Formula & Theory & Remark & Energy of formation (E_form) [eV/atom] \\
\hline
Ga–Si–As–Se glass (18 at.% Ga, 8 at.% Si, 19 at.% As and 55 at.% Se) & ML-r2SCAN+D3 & a learned potential made the glass & -0.3 \\